Machine-learning estimates, not calculations

Calculations on orthorhombic NiGe(101)/cubic NbO(100) with estimated r2SCAN+rVV10 yield a work of separation of 3.33 J/m².

Calculations on face-centered cubic Al(100)/cubic LaPt2(110) with estimated r2SCAN+rVV10 yield a work of separation of 2.96 J/m².

With estimated r2SCAN+rVV10, we obtain for cubic LaRh2(100)/rhombohedral Zr3O(10-11) a work of separation of 4 J/m².

Calculations on orthorhombic NbB(001)/zircon-type HfSiO4(101) with estimated r2SCAN+rVV10 (remark: this method failed a lab check: work of separation) yield a work of separation of 1.95 J/m².